# Predictions of a model fitted to DFT for materials that may not exist (not simulated directly)

InYS4 (P-3)
functional: ML-r2SCAN with spin–orbit coupling
spin-splitting parameter α of the valence band: 0.0000 eV Å